ML-r2SCAN+rVV10 gives KAgZn2Cl6 in C2/c an effective mass of electrons of 0.43 m₀. ML-DFT (r2SCAN) gives Ra3Al3V2PO15 in P-1 an effective mass of electrons of 20.2 m₀. ML-r2SCAN+rVV10 gives Sr2GeTe2Se2 in P21/m an effective mass of electrons of 0.41 m₀. ML-DFT (r2SCAN) predicts that Na3TlO2 in P4/n has an effective mass of electrons of 0.82 m₀.